Compound	Method	Grain-boundary segregation free energy ΔG_seg [eV]
Ta alloyed with Li (T = 900 K)	ML-DFT-r2SCAN	-0.88
W in Al at 550 K	ML-DFT-r2SCAN	-0.36
Mo alloyed with C (T = 600 K)	ML-DFT-r2SCAN	-2.26
Al alloyed with Na (T = 450 K)	ML-DFT-r2SCAN	-0.84
Sn in Cu at 500 K	ML-DFT-r2SCAN	-0.62
Pd in Co at 650 K	ML-DFT-r2SCAN	-0.31
Mo alloyed with K (T = 800 K)	ML-DFT-r2SCAN	-2.25
Au alloyed with Li (T = 400 K)	ML-DFT-r2SCAN	-0.09
Mn in Ti at 600 K	ML-DFT-r2SCAN	-0.17
Nb in Al at 700 K	ML-DFT-r2SCAN	-0.37
Pd alloyed with Be (T = 800 K)	ML-DFT-r2SCAN	-0.52
Cu alloyed with Li (T = 850 K)	ML-DFT-r2SCAN	-0.23